Machine-learned estimates follow: all values approximate what the named method would give, and none is a calculation or measurement. Some random noise has been added.

The ML-DFT-r2SCAN prediction for the segregation energy (final minus initial energy as the dopant leaves the semiconductor interior for the best interface site) of a single sodium interstitial at the PtGa2/SiGe(110) interface (remark: an idealized interface) is about -1.5 eV.
The short answer is that the ML-DFT-r2SCAN solute segregation energy (energy with the dopant at its preferred interface site less that with it in the semiconductor) for the tellurium-on-Si substitution at the interface of Si(100) with an overlayer of a-Hf0.5Zr0.5O1.45N0.36 (remark: an idealized interface; a learned potential made the glass) is about -1.3 eV.
Here the interface segregation energy for interstitial palladium at the plane of contact between V and Si(110) (remark: an idealized interface) is given by ML-DFT-r2SCAN as about -1.92 eV.
ML-DFT-r2SCAN predicts the dopant segregation energy (best interface site relative to the semiconductor interior, negative if the interface is preferred) for tin substituting for Ge at an interface site in the Au/Ge(100) stack (remark: an idealized interface) to be -0.3 eV.
The ML-DFT-r2SCAN value of the segregation energy (dopant energy at the best interface site minus that inside the semiconductor) for the Co_i defect at the interface that Si(110) forms with Au2Ga (relaxed from COD 1510410) (remark: an idealized interface) is about -1.2 eV.
This section concerns an extra hafnium atom between lattice sites at the PtTe2 (relaxed from COD 1537197)/Si(110) interface (remark: an idealized interface), whose bulk-to-interface segregation energy in ML-DFT-r2SCAN is -3.03 eV.
